ML MoSi2N4 contacted by Ni(100) by ML-r²SCAN+rVV10 => rigid work of separation 0.8 J/m2
ML BiOBr contacted by AuAl2(111) by ML-r²SCAN+rVV10 => rigid work of separation 0.3 J/m2
ML SnSe2 contacted by NiAl(110) by ML-r²SCAN+rVV10 => rigid work of separation 4.5 J/m2
ML ZrSe2 contacted by TiS2 by ML-r²SCAN+rVV10 => rigid work of separation 0.2 J/m2
ML InSe contacted by PdTe2 by ML-r²SCAN+rVV10 => rigid work of separation 0.3 J/m2
ML BiOBr contacted by RuO2(110) by ML-r²SCAN+rVV10 => rigid work of separation 0.4 J/m2
ML PtSe2 contacted by TiTe2 by ML-r²SCAN+rVV10 => rigid work of separation 0.3 J/m2
ML SnSe2 contacted by Co(10-10) by ML-r²SCAN+rVV10 => rigid work of separation 4.9 J/m2